Estimates, from a fitted model

Columns: ML-estimated band gap [eV]; ML-estimated mean atomic volume [Å³]; ML-estimated heat conductivity [W/(m K)]; ML-estimated rigidity modulus [GPa]
MnC2(ON)2 4.59 13.02 3.68 19
MnH4C3SClN3 3.79 13.40 1.95 9
In2O4Zn 3.07 12.57 12.4 62
PtBr0.4F1.6 1.83 16.15 3.70 17
selenium dibromide (Pnma, no. 62) 2.36 32.5 1.00 5.8
Si0.9Sn0.1 0.88 21.2 21.8 55
Cd0.3Hg2.7S2I2 2.20 30.5 0.322 9
Er2MgTe4 1.59 33.1 1.49 17
Pr2CaHoO6 4.80 14.60 1.94 66
CsEu0.92Hg0.08Br3 2.82 40.2 0.67 8
Al1.88Ga0.12Se3 3.05 24.7 1.54 21
YEr0.6Nd0.4Fe2O6 1.92 11.49 3.41 80
Y0.9Sc0.1Cl3 5.93 30.1 1.58 10
SrGdCu0.85Ag0.15Te3 1.36 29.7 0.90 20
BiP0.9N0.1O4 (P2_1/c, no. 14) 3.73 13.19 1.65 38
Cd0.85Mn0.15S 2.57 23.9 3.41 18
YAgS2 2.59 22.6 1.17 22
La2V2Br0.05I0.95O9 3.50 15.41 1.99 34
ErIn2BrO3.92S0.08 3.30 15.82 2.57 42
Eu2Ta2PdO9 2.81 12.84 3.34 69
CsK2F3 10.18 21.6 1.61 14
Rb4Si(AsSe3)4 (Pca21) 1.73 30.5 0.58 7.7
W0.98Ir0.02O3 2.64 13.83 7.8 80
K3Tb3Y4Te12 1.40 34.8 1.04 17